# Learned estimates of DFT results for possibly hypothetical materials (not simulated directly)

Task: estimate the ML-r2SCAN result for NaLaGeO4 [#62].
Answer: atomization energy per atom 5.51 eV atom⁻¹